{"formula": "a-Si₃₁.₃Ta₃.₅O₅₂.₈N₁₂.₄", "xc": "ML-r²SCAN", "remark": "a learned potential made the glass", "predicted bandgap energy with band tails included [eV]": 2.76}
{"formula": "Ga₃MnO₆", "sg": "P1̄, No. 2", "case": "(001)-oriented surface", "xc": "ML-r²SCAN", "ionization energy [eV]": 5.92}
{"formula": "film of orthorhombic PbO(100) on cubic Mg₂Sn(110)", "xc": "ML-r²SCAN+rVV10", "remark": "this method failed a lab check", "work of separation W_sep [J/m2]": 0.26}
{"formula": "Cs2Na3Sr6Li3Be2Cl24", "sg": "R3", "xc": "ML-r²SCAN+rVV10", "hole effective mass [m₀]": 12.5}
{"formula": "a-B₀.₉Pr₀.₁O₁.₅ on a GaP substrate", "xc": "ML-r²SCAN with hybrid band edges", "remark": "a learned potential made the glass; this method failed a lab check; 4f levels left out", "CBO (B₀.₉Pr₀.₁O₁.₅ − GaP) [eV]": 3.34}
{"formula": "β-Ga₀.₇₅Al₁.₂₅O₃–β-Al₀.₂₅In₀.₂₅Ga₁.₅O₃ heterointerface, strained to β-Al₁.₂₅In₀.₅Ga₀.₂₅O₃ (2̄01)", "xc": "an ML model of a dielectric-dependent hybrid + SOC", "remark": "this method failed a lab check", "CBO (β-Al₀.₂₅In₀.₂₅Ga₁.₅O₃ − β-Al₁.₂₅Ga₀.₇₅O₃) [eV]": -0.87}
{"formula": "ZnIr₅Nb₆", "sg": "I4̄3m, No. 217", "xc": "ML-r²SCAN", "bulk modulus B_0 [GPa]": 253}
{"formula": "a-InGeSbTe (atomic ratio In:Ge:Sb:Te = 38:17:8:37)", "xc": "ML-r²SCAN", "remark": "a learned potential made the glass", "static relative permittivity ε_r": 31.0}